Crystal & Space group & Case & Functional & Remark & Result \\
\hline
(102) tetragonal Na$_{2}$GaAlTe$_{4}$ surface & I$\bar{4}$2m, No. 121 & - & ML-r²SCAN+rVV10 & - & ionisation energy 5.0 eV \\
tetragonal LaAg$_{2}$Al$_{4}$Si & P4/nmm, No. 129 & lanthanum–aluminum anti-site defect pair, charge: 0 & ML-r²SCAN & - & energy required to interchange two atoms on nearby lattice sites 3.0 eV \\
triclinic C$_{13}$H$_{15}$NO$_{4}$ & P$\bar{1}$, No. 2 & - & ML-r²SCAN+rVV10 & - & formation energy per atom -0.3 eV atom⁻¹ \\
monoclinic Bi$_{2}$O$_{2}$Se & C2/c, No. 15 & hydrogen interstitial (H$_{\mathrm{i}}$) & ML-DD-RSH-CAM & further charges may be stable & (1+/0) defect level above the top of the valence band 1.7 eV \\
β-Ga$_{2}$O$_{3}$/β-Al$_{0.75}$In$_{0.5}$Ga$_{0.75}$O$_{3}$ heterojunction, strained to β-Al$_{0.5}$Ga$_{1.5}$O$_{3}$ (001) & - & - & an ML model of a dielectric-dependent hybrid with spin–orbit coupling & this method failed a lab check & conduction band discontinuity ΔE$_{c}$ (positive if higher in β-Al$_{0.75}$In$_{0.5}$Ga$_{0.75}$O$_{3}$) 0.0 eV \\
CuGa2RhS5 & R3m & - & ML-r²SCAN+rVV10 & - & shear modulus of elasticity 40 GPa \\
amorphous Ca64H36 at 2.053 g/cm³ & - & - & ML-r²SCAN & a learned potential made the glass & static dielectric constant 12 \\
TmYCo6 & P4/mmm & (111) surface & ML-r²SCAN & - & E$_{vac}$ − E$_{F}$ 3.3 eV \\
(100) monoclinic Cs$_{3}$BAs$_{2}$ surface & C2/c, No. 15 & from the bulk band edges & ML-r²SCAN+rVV10 & - & ionisation energy 2.3 eV \\
(01$\bar{1}$2) rhombohedral GaZr$_{4}$S$_{8}$ surface & R$\bar{3}$m, No. 166 & - & ML-r²SCAN+rVV10 & - & surface energy γ 0.5 J/m² \\
monoclinic Cs$_{2}$CdGeTe$_{3}$S & Cm, No. 8 & antimony substituting for germanium (Sb$_{\mathrm{Ge}}$) & ML-r²SCAN+rVV10 with HSE06 band edges & further charges may be stable & (1+/0) defect level above the top of the valence band 0.9 eV \\
monoclinic TeSe$_{5}$ & C2, No. 5 & iodine substituting for selenium (I$_{\mathrm{Se}}$) & ML-r²SCAN+rVV10 with HSE06 band edges & further charges may be stable & (0/1−) defect level above the top of the valence band 1.0 eV \\